Surrogate-model predictions

P-6m2 NbN(10-10) on F-43m ThNiSn(100) by ML-r2SCAN+rVV10 (remark: this method failed a lab check: work of separation) → ideal work of separation 2.32 J/m²
Al(100)/ZnSnSb2(100) interface by ML-r2SCAN+rVV10 (remark: this method failed a lab check: work of separation) → ideal work of separation 0.93 J/m²
Pb(001) in contact with WB(112) by ML-r2SCAN+rVV10 (remark: this method has passed no lab check, and failed one on pairs that react) → ideal work of separation 1.56 J/m²
ScSi(001)/Cr(100) interface by ML-r2SCAN+rVV10 → ideal work of separation 2.48 J/m²
Pd2Ge(10-10)/WC(11-20) interface by ML-r2SCAN+rVV10 → ideal work of separation 3.55 J/m²
Li3Sb(111)/Nd2O3(0001) interface by ML-r2SCAN+rVV10 → ideal work of separation 0.83 J/m²
hexagonal Co(0001)/NbSi2(0001) interface by ML-r2SCAN+rVV10 → ideal work of separation 4.27 J/m²
Zr(0001) on Sr-ended SrMoO3(001) (cubic perovskite structure) by ML-r2SCAN+rVV10 (remark: this method has passed no lab check, and failed one on pairs that react) → ideal work of separation 1.94 J/m²
TiRe(111)/PtIn2(111) interface by ML-r2SCAN+rVV10 → ideal work of separation 4 J/m²
CaTi2O4(001)/Au(111) interface by ML-r2SCAN+rVV10 → ideal work of separation 2.07 J/m²
TiO2(110) (P4_2/mnm)/cubic HfO2(110) interface by ML-r2SCAN+rVV10 → ideal work of separation 1.52 J/m²
NdHg(111)/cubic HfO2(111) interface by ML-r2SCAN+rVV10 (remark: this method failed a lab check: work of separation) → ideal work of separation 1.08 J/m²
Ir(111)/Ta4AlC3(0001) interface by ML-r2SCAN+rVV10 → ideal work of separation 6.25 J/m²
LaZn(110)/Y3Ge5(001) interface by ML-r2SCAN+rVV10 → ideal work of separation 2 J/m²
TaRu(101)/HfB2(10-11) interface by ML-r2SCAN+rVV10 → ideal work of separation 4.9 J/m²
BaS3(100)/RbHoS2(0001) interface by ML-r2SCAN+rVV10 → ideal work of separation 0.44 J/m²